Values estimated by a neural network for possibly hypothetical materials (not simulated directly)

With ML-DFT-r2SCAN, we obtain for La4ScNi5 intermetallic (space group P4/mmm, no. 123) a modulus of rigidity of 22 GPa.
With ML-r2SCAN with HSE06 band edges, we obtain for Mn on Sc's site in YScO2Se (space group P21/m) (remark: further charges may be stable) an acceptor level (-/0) above Ev of 1.2 eV.
With ML-r2SCAN+rVV10, we obtain for cubic PdCu3 (100) deposited on rhombohedral Sr2NBr (0001), lattice match 2 (remark: this method failed a lab check) a work of separation W_sep of 0.6 J m⁻².
With ML-DFT-r2SCAN, we obtain for the (20-21) surface of YFe3Ge2 (yttrium iron germanide) (space group P6/mmm, no. 191) a work function Φ of 3.9 eV.